Estimates, from a fitted model

For each compound: ML-estimated temperature of fusion [K]; ML-estimated isotropic shear modulus [GPa]
P<sub>2</sub>Pb<sub>2</sub>O<sub>5</sub> 1047 21.1
SbPtI (P3m1) 959 17.3
MnNiAs 1181 45.7
O<sub>10</sub>H<sub>4</sub>N<sub>4</sub>S<sub>4</sub> 306 7.4
As<sub>4</sub>Pr<sub>3</sub> 1866 41.2
Gd<sub>6</sub>InFe<sub>2</sub> 1161 25.7
Rb3Te4Sb 808 4.97
Ti<sub>2</sub>Au 1640 55